Estimates, from a fitted model

Columns: ML-estimated rigidity [GPa]; ML-estimated Debye temperature [K]; ML-estimated melting temperature [K]; ML-estimated average volume per atom [Å³/atom]
La4SiO8 49.7, 391, 2300, 15.4
MnCl4 7.7, 188, 410, 25
Si0.9Al0.1O1.972H0.016 47.1, 625, 1500, 13.1
Cr3Cu2 69, 437, 1400, 12.5
Mg3FeBr9 10.4, 171, 770, 27
BaLa2Fe2O7 66, 418, 2000, 13.6
DyRe3Ag6Cl21 8.1, 149, 700, 24
Sm2Ti2S7 38.9, 327, 1500, 20
Tm0.09Y1.91O3 66, 483, 2600, 14.9
Ta1.9Nb0.1O 115, 361, 2400, 13.8
Pd3Ga 56, 304, 1500, 14.4
As2BiMn2 30.4, 216, 1000, 20
Sr(HO)2 [P-3m1] 19.4, 335, 1000, 12.0
CaMgSi2O4.8F1.2 65, 645, 1600, 11.4
Mn2.43Co0.47Ca0.1188Sr0.0012Al1.98Si3O12 99, 732, 1700, 9.8
Mg2Si0.49Sn0.5S0.0005Zn0.0095 39.7, 431, 1200, 24